# Approximate values from a learned model for possibly hypothetical materials

1. Tl₂Ca₄O₉ (P3̄c1, #165): ML-r2SCAN, quasi-harmonic to first order mean linear thermal expansion at 300 K by r2SCAN 9.8 10⁻⁶/K
2. ordered Ra₃CeSbTe₂.₅S₄.₅ (P3m1, #156): ML-r2SCAN+rVV10 formation energy -1.72 eV/atom